Ge2InSb(102) slab in I-42d by ML-r2SCAN+rVV10 => surface energy γ 0.70 J/m²